Neural-network predictions (not first-principles results)

K4Sr9Te4SeS6 in #146 by ML-r2SCAN+rVV10 -> 11 component of the elastic stiffness tensor in Voigt notation 69 GPa
Ca8AuAl2 in #12 by ML-r2SCAN meta-GGA -> 11 component of the elastic stiffness tensor in Voigt notation 47 GPa
Mn3AlC in #221 by ML-r2SCAN meta-GGA -> 11 component of the elastic stiffness tensor in Voigt notation 252 GPa
Ra3Ti3Bi2O10 in I4/mmm by ML-r2SCAN meta-GGA -> 11 component of the elastic stiffness tensor in Voigt notation 209 GPa
Y2ClIr2 in #71 by ML-r2SCAN meta-GGA -> 11 component of the elastic stiffness tensor in Voigt notation 170 GPa
Mn2TiSb in Fm-3m by ML-r2SCAN meta-GGA -> 11 component of the elastic stiffness tensor in Voigt notation 109 GPa
Hf4AuH2N in R-3m by ML-r2SCAN meta-GGA -> 11 component of the elastic stiffness tensor in Voigt notation 279 GPa
C12H14Cu3N16O6 in P-1 by ML-r2SCAN+rVV10 -> 11 component of the elastic stiffness tensor in Voigt notation 33 GPa
Y5Pd2Sb in #140 by ML-r2SCAN meta-GGA -> 11 component of the elastic stiffness tensor in Voigt notation 101 GPa
C5H4NO3PGe in P21/c by ML-r2SCAN+rVV10 -> 11 component of the elastic stiffness tensor in Voigt notation 26 GPa
SrCaGaC in #63 by ML-r2SCAN+rVV10 -> 11 component of the elastic stiffness tensor in Voigt notation 80 GPa
Y2AuSi3 in #70 by ML-r2SCAN meta-GGA -> 11 component of the elastic stiffness tensor in Voigt notation 213 GPa